{"compound": "amorphous Zn0.33Sn0.3Ga0.26Al0.11O1.48", "method": "ML-r²SCAN+rVV10", "remark": "a learned potential made the glass", "mass per unit volume [g/cm^3]": 5.7}
{"compound": "amorphous Ge0.4Ta0.37Al0.23O2.07", "method": "ML-r²SCAN+rVV10", "remark": "a learned potential made the glass", "mass per unit volume [g/cm^3]": 5.3}
{"compound": "amorphous Al50Ni25P21Ta4", "method": "ML-r2SCAN", "remark": "a learned potential made the glass", "mass per unit volume [g/cm^3]": 4.8}
{"compound": "amorphous Hf0.84Te0.09Sc0.07O1.96", "method": "ML-r²SCAN+rVV10", "remark": "a learned potential made the glass", "mass per unit volume [g/cm^3]": 8.7}
{"compound": "amorphous zirconium hafnium aluminum oxynitride (Hf/(Zr+Hf+Al) = 0.39, Al/(Zr+Hf+Al) = 0.09, N/(N+O) = 0.11)", "method": "ML-r²SCAN+rVV10", "remark": "a learned potential made the glass", "mass per unit volume [g/cm^3]": 7.0}
{"compound": "amorphous Si0.47Ta0.32Ga0.21", "method": "ML-r²SCAN+rVV10", "remark": "a learned potential made the glass", "mass per unit volume [g/cm^3]": 9.2}
{"compound": "amorphous Al53La19Y18Hf10 oxynitride with 8% N", "method": "ML-r²SCAN+rVV10", "remark": "a learned potential made the glass", "mass per unit volume [g/cm^3]": 5.0}
{"compound": "amorphous Al74W26 oxynitride with 35% N", "method": "ML-r²SCAN+rVV10", "remark": "a learned potential made the glass", "mass per unit volume [g/cm^3]": 4.8}
{"compound": "amorphous Fe0.47B0.33Mn0.12W0.08", "method": "ML-r2SCAN", "remark": "a learned potential made the glass", "mass per unit volume [g/cm^3]": 8.4}
{"compound": "amorphous W0.47Ni0.38P0.15", "method": "ML-r2SCAN", "remark": "a learned potential made the glass", "mass per unit volume [g/cm^3]": 14.2}
{"compound": "amorphous Hf62Zr23P15 oxide", "method": "ML-r²SCAN+rVV10", "remark": "a learned potential made the glass", "mass per unit volume [g/cm^3]": 7.3}
{"compound": "amorphous In0.37Ge0.27Zn0.23Al0.13O1.52", "method": "ML-r²SCAN+rVV10", "remark": "a learned potential made the glass", "mass per unit volume [g/cm^3]": 5.5}